{"compound": "Al18Fe5KPd6Ti9", "space_group": "P-62m", "method": "ML-DFT-r2SCAN", "estimated E_gap [eV]": 0.0}
{"compound": "amorphous Ca0.43Mg0.29Ti0.19Ta0.09O1.32", "method": "ML-r2SCAN with HSE06's shift", "remark": "a learned potential made the glass; this method failed a lab check", "estimated optical gap E_opt from Tauc extrapolation [eV]": 4.7}
{"compound": "GdO3PdRb", "space_group": "C2/m", "method": "ML-DFT-r2SCAN", "hole effective mass [m0]": 3.0}
{"compound": "Mg2La contact to diamond(001)", "method": "ML-r2SCAN with HSE06 band edges", "remark": "this method failed a lab check", "Schottky barrier height for electrons [eV]": 4.4}